Estimates, from a fitted model

ML-estimated elastic constant C44 [gigapascals]:
Gd0.4La0.6SF = 49.7
Mg0.94Zn0.06F2 = 58
Na4NiF6 = 28.8
La1.9Nd0.1C3.025 = 34.6
Pb3AsS4Cl (P63mc) = 19.7
Co1.5Mn1.5Ga = 118
ZnPbO3 = 28.8
La0.9Eu0.1 = 18.1
Nb0.95Ga0.05Br2.87 = 12.1